Properties predicted by machine learning for possibly hypothetical materials.

We ran ML-DFT (r2SCAN) on TiZrSbP (P6_3mc, no. 186) and found that its modulus of rigidity (G) is 74 GPa. When the (221) AlLa3Se6 surface (Cmc2_1, no. 36) is calculated with ML-r2SCAN+rVV10, the surface energy per unit area is 0.6 J m-2. We ran ML-DFT (r2SCAN) on LaMgGa2Al (I-4m2) and found that its modulus of rigidity (G) is 46 GPa. When a neutral Se vacancy in Ba8Bi3AsSe2 (P21/m) (Se-rich) is calculated with ML-DFT (r2SCAN), the defect formation energy is 4.9 eV. When Cs2LuF5 (Cmcm) is calculated with ML-hybrid DFT (HSE06), the ε∞ is 2.1. When LaBa2SbO6 (P1, no. 1) is calculated with ML-DFT (r2SCAN), the effective mass of electrons is 0.6 m0. We ran ML-DFT (r2SCAN) on Ga2Ni2Ge6Te3 (P-6m2, no. 187) and found that its compression modulus is 43 GPa. We ran an ML model of the study of adsorption in HSE06+D4 (starting from r2SCAN's structures) on the (100) VSnCu surface (C2/m, no. 12) and found that its ΔE_ads of H (HSE06-D4) is -0.2 eV.